Er2TiO5 in P21/c by ML-DFT-r2SCAN → electronic permittivity 4.03
BaCuScTeS2 in Cmcm, #63 by ML-r²SCAN and r²SCAN+rVV10 → electronic permittivity 7.61
C26H36Cd2N2S6 in P-1, #2 by ML-DFT-r2SCAN → electronic permittivity 3.09
Th2O(PO4)2 in Cmce, #64 by ML-DFT-r2SCAN → electronic permittivity 2.96
Ca3NiGeO6 in R-3c, #167 by ML-DFT-HSE06 → electronic permittivity 3.68
BaBeVF6 in P-31c, #163 by ML-r²SCAN+U and HSE06 → electronic permittivity 2.08
Li2CdSiO4 in I-42m, #121 by ML-DFT-HSE06 → electronic permittivity 3.02
Y4Zr3Mo4O24 in P4/mmm, #123 by ML-DFT-r2SCAN → electronic permittivity by r2SCAN 4.20
Co3AsO6 in R3 by ML-DFT-HSE06 → electronic permittivity 4.49
MgCl2 in R-3m, #166 by ML-DFT-HSE06 → electronic permittivity 2.75
K2TlLaF8 in P2/m, #10 by ML-DFT-r2SCAN → electronic permittivity by r2SCAN 2.38
Mg3ZnS4 in P61 by ML-DFT-HSE06 → electronic permittivity 4.05
Sr4Zn2As2PN in P-1, #2 by ML-r²SCAN and r²SCAN+rVV10 → electronic permittivity 8.2
Na3HfV3NiO11 in C2/c, #15 by ML-DFT-HSE06 → electronic permittivity 3.65
BaGeN2 in Cmce, #64 by ML-DFT-r2SCAN → electronic permittivity by r2SCAN 5.35
Na2MnP2O7 in P1, #1 by ML-r²SCAN+U and HSE06 → electronic permittivity 2.44
Cs2InAsTe in Pmna by ML-DFT-r2SCAN → electronic permittivity by r2SCAN 5.35
Cs15Ga2B3S15 in Fddd, #70 by ML-DFT-r2SCAN → electronic permittivity by r2SCAN 3.37
TlH2PO3 in Pna2_1, #33 by ML-PBEsol+U → electronic permittivity 3.18
RbTlBi2Br4Cl4 in Pm, #6 by ML-DFT-r2SCAN → electronic permittivity by r2SCAN 4.08
YSb3Se6 in Pm, #6 by ML-DFT-r2SCAN → electronic permittivity by r2SCAN 12.1
BaY7MnSn3S16 in P-1, #2 by ML-DFT-r2SCAN → electronic permittivity by r2SCAN 7.47
Ga32Te3Se21S8 in P4/nmm, #129 by ML-DFT-r2SCAN → electronic permittivity by r2SCAN 6.84
Th3PoO8 in Cm by ML-DFT-HSE06 → electronic permittivity 4.61
CeOF in R-3m, #166 by ML-r²SCAN and HSE06 → electronic permittivity 3.49
VMoF6 in R-3, #148 by ML-r²SCAN+U and HSE06 → electronic permittivity 2.65
SrYAgTe3 in C2/m, #12 by ML-DFT-HSE06 → electronic permittivity 7.73
La2Mo3O12 in P-42_1m, #113 by ML-r²SCAN0 → electronic permittivity 2.88
Cu2MgO4 in P2/c, #13 by ML-DFT-HSE06 → electronic permittivity 6.04
SnZrS6 in Pm, #6 by ML-r²SCAN and r²SCAN+rVV10 → electronic permittivity 7.64
NpMoO6 in P4, #75 by ML-HSE06, on the structure from r²SCAN+U → electronic permittivity 4.60
Y7As2P7S31 in Pccm by ML-DFT-HSE06 → electronic permittivity 4.97